| crystal | symmetry | functional | result |
|---|---|---|---|
| Mg5CaBa2 | No. 15 | ML-r2SCAN | interband ε2 at 1.25 eV 23.0 |
| CuMoGeP3 | No. 156 | ML-r²SCAN+rVV10 | average interband ε₂ between 800 and 2500 nm 11.2 |